ML estimates for known or invented materials (not simulated directly).

crystal & theory & remark & density (d) [g cm⁻³] \\
\hline
a-Fe–Ti–P (71 at.% Fe, 10 at.% Ti and 19 at.% P) & ML-DFT (r2SCAN) & a learned potential made the glass & 6.80 \\
non-crystalline LiSiGeOx (Li:Si:Ge = 42:42:16) & ML-r2SCAN+rVV10 & a learned potential made the glass & 2.78 \\